Machine-learning estimates, not calculations

| crystal | system | method | binding energy Eb (energy cost of separating the pair) for W_Hf^{-} + Cr_i^{-} → (W_Hf–Cr_i)^{2-} [eV] |
|---|---|---|---|
| m-HfO2 | Cr-W pair (Cr_i–W_Hf) | surrogate HSE06 | 0.86 |